Surrogate-model predictions

Formula; Method; Remark; Interface separation energy [J/m2]
Nb(110) in contact with corundum-type In2O3(01−12); estimated r2SCAN+rVV10; this method failed a lab check: a work of adhesion's change between two substrates; 3.37